# Output of a DFT surrogate for known or invented materials

formula	symmetry	case	theory	remark	formation energy with Fermi level in mid gap [eV]
Ba3Al2Si3Se12	Ia-3d	interstitial H, in the growth that favours it most	ML-r2SCAN with HSE06 band edges	further charges may be stable	1.40
AlCuSSe	I2₁2₁2₁	Zn_{Al} defect, defect formation energy minimized over growth conditions	ML-r2SCAN with HSE06 band edges	further charges may be stable	-0.17
Na₃O₄Ta	C2/c	Naᵢ defect, defect formation energy minimized over growth conditions	ML-r2SCAN with HSE06 band edges	further charges may be stable	-0.15
Ga₂S₆Sr₃	C2/c	S_{Ga} defect, defect formation energy minimized over growth conditions	ML-r2SCAN with HSE06 band edges	further charges may be stable	1.24